Estimates, from a fitted model

For each compound: ML-estimated volume per atom V₀ [Å³]; ML-estimated formation enthalpy [eV/atom]
CaNp2Sc2Se9: 24 -1.7
Na3CuPaCO7: 12.7 -2.2
U2Tl7Au: 26 -0.11
Cu3Zn4UO12: 11.5 -1.6
UTaS2 (space group P-6m2, #187): 18.7 -1.4
CrH3NaS8U: 20 -0.76
ThSmClO3: 16.5 -3.8
UGe3O6: 14.7 -2.2
MoUNI4F5: 26 -1.8
Ni3Th: 15.5 -0.40
Tl4U3BaO12 (space group Im-3m, #229): 17.4 -2.6
WU2O8: 15.0 -3.0
UCaBa2O6: 16.2 -3.4
Ru2U2Nd2S13: 21 -1.4